Within ML-r2SCAN meta-GGA, CsHf₆O₁₁N (space group P2₁) is found to have a B_0 of 74 GPa.
Within ML-r2SCAN+rVV10, the V-Au compound VAu₃ (space group P4/mmm) is found to have a B_0 of 154 GPa.
Within ML-r2SCAN+rVV10, K3Ag2Br7 (space group I4/mmm) is found to have a B_0 of 27 GPa.
the Sc-In-Ru-Au compound Sc₁₂InRu₁₆Au₃ (space group P4/mmm) was studied in ML-r2SCAN meta-GGA, where its B_0 equals 170 GPa.